Surrogate-model predictions

I-42d AgInS2(101) on F-43m CdSe(100) by surrogate r²SCAN+rVV10 → work of separation 0.6 J/m²
hexagonal TaS₂(0001) deposited on cubic ScAl₃(111) by surrogate r²SCAN+rVV10 → work of separation 1.8 J/m²
Pm-3m NbIr3(100) on I-42d CaGeN2(001) by surrogate r²SCAN+rVV10 (remark: this method failed a lab check: work of separation) → work of separation 3.8 J/m²
B2 TbZn(110) deposited on cubic PdCu₃(110) by surrogate r²SCAN+rVV10 → work of separation 3.5 J/m²